{"compound": "tetragonal barium zinc silicide (BaZn2Si2)", "space_group": "I4/mmm", "method": "ML-r2SCAN", "Drude plasma energy (maximum over directions) [eV]": 4.18}